Output of a DFT surrogate

Formula & Symmetry & Theory & Plasma frequency [eV] \\
\hline
Zr2PtGa2 & P4/mbm & ML-r2SCAN & 2.36 \\
tetragonal scandium titanium gallium carbide Sc$_{2}$TiGaC & P4/mmm & ML-r2SCAN & 2.66 \\
rhombohedral Ca-Zn-Ga compound Ca$_{4}$Zn$_{2}$Ga & R-3m & ML-r2SCAN & 3.31 \\
cubic Hf-Ti-Zr compound HfTiZr$_{2}$ & Fm-3m & ML-r2SCAN & 4.97 \\
orthorhombic lanthanum molybdenum boride LaMo$_{2}$B$_{6}$ & Immm & ML-r2SCAN & 4.67 \\
monoclinic Ca-Ni-Ga compound Ca$_{2}$NiGa$_{2}$ & C2/m & ML-r2SCAN & 3.50 \\
tetragonal hafnium copper silicide HfCu$_{2}$Si$_{2}$ & P4/nmm & ML-r2SCAN & 3.48 \\
Y2Si4BiIr & P-4b2 & ML-r2SCAN & 4.12 \\